Surrogate-model predictions

Compound, Theory, Remark, Result
Os(10-11) on a SrP(10-10) substrate, ML-r2SCAN+rVV10, this method failed a lab check: work of separation, separation work 2.92 J/m²
NbC(100) on a Cu(111) substrate, ML-r2SCAN+rVV10, -, separation work 2.31 J/m²
Ti(10-10) on an AuSn4(001) substrate, ML-r2SCAN+rVV10, -, separation work 3.24 J/m²
Pnma NiGe(001) on R-3m GeSb2Te4(0001), ML-r2SCAN+rVV10, this method failed a lab check: work of separation, separation work 0.65 J/m²
P6/mmm HfB2(10-11) on I4/mmm VNi3(112), ML-r2SCAN+rVV10, -, separation work 4.79 J/m²
Sb(01-15) on a BaF2(111) substrate, ML-r2SCAN+rVV10, this method failed a lab check: work of separation, separation work 0.21 J/m²
Co2Si(100) on a NaMgF3(001) substrate, ML-r2SCAN+rVV10, this method failed a lab check: work of separation, separation work 0.88 J/m²
Hf2Te(001) on an As2Te3(001) substrate, ML-r2SCAN+rVV10, this method failed a lab check: work of separation, separation work 0.87 J/m²
P63/mmc Ti2GaC(0001) on C2/c Ta2O5(110), ML-r2SCAN+rVV10, this method failed a lab check: work of separation, separation work 2.93 J/m²
Im-3m Ir3Ge7(110) on Pm-3m LuPd(110), ML-r2SCAN+rVV10, -, separation work 3.02 J/m²
Hf(0001)/FeB-structured TiSi(001) interface, ML-r2SCAN+rVV10, "this method has passed no lab check, and failed one on pairs that react", ideal work of separation (W_sep) 3.4 J/m²
Nb3Ge(110) on a PdTe(10-10) substrate, ML-r2SCAN+rVV10, -, separation work 3.36 J/m²
P63/mmc Ru(0001) on P-3m1 La2O2S(0001), ML-r2SCAN+rVV10, this method failed a lab check: work of separation, separation work 1.37 J/m²
Cmcm ZrSi2(021) on R-3m NaInS2(10-14), ML-r2SCAN+rVV10, this method failed a lab check: work of separation, separation work 0.65 J/m²
Fm-3m NbN(100) on Fm-3m K2PdCl6(100), ML-r2SCAN+rVV10, this method failed a lab check: work of separation, separation work 0.6 J/m²
NiSi(001) on an YIr2(100) substrate, ML-r2SCAN+rVV10, -, separation work 4.59 J/m²
ZrSe3(001) on a LiH(100) substrate, ML-r2SCAN+rVV10, -, separation work 0.41 J/m²
Pm-3m SrMg(100) on Pm-3m HfRu(110), ML-r2SCAN+rVV10, -, separation work 2.41 J/m²
PtSe2(0001) on a RbHgF3(100) substrate, ML-r2SCAN+rVV10, this method failed a lab check: work of separation, separation work 0.49 J/m²
V3B2(110) on an AgBr(100) substrate, ML-r2SCAN+rVV10, this method failed a lab check: work of separation, separation work 2.42 J/m²
FeAl6(001) on an YGe3(010) substrate, ML-r2SCAN+rVV10, -, separation work 2.23 J/m²
Pm-3m FeCo(110) on I-42d ZnSnP2(110), ML-r2SCAN+rVV10, this method failed a lab check: work of separation, separation work 2.71 J/m²
TlAsS2(001) on a CrN(100) substrate, ML-r2SCAN+rVV10, -, separation work 0.8 J/m²
LiGa(111) on a Sc2C(0001) substrate, ML-r2SCAN+rVV10, -, separation work 1.62 J/m²
R-3c Ni3C(11-23) on Fm-3m Au(100), ML-r2SCAN+rVV10, -, separation work 3.02 J/m²
Os(10-11) on a BaCu2Se2(001) substrate, ML-r2SCAN+rVV10, this method failed a lab check: work of separation, separation work 3.06 J/m²
Bi(0001) on a PtSn(10-11) substrate, ML-r2SCAN+rVV10, -, separation work 1.24 J/m²
TaTe2(20-1) on a LiC(011) substrate, ML-r2SCAN+rVV10, this method failed a lab check: work of separation, separation work 0.35 J/m²
Cu(111) on a BaAg5(11-21) substrate, ML-r2SCAN+rVV10, -, separation work 2.17 J/m²
Ti2InN(0001) on a RuO2(100) substrate, ML-r2SCAN+rVV10, -, separation work 5.56 J/m²
SmSI(0001) on a Pb2OClF(111) substrate, ML-r2SCAN+rVV10, -, separation work 0.2 J/m²
Zr2Ni(110) on a Cd(0001) substrate, ML-r2SCAN+rVV10, -, separation work 2.44 J/m²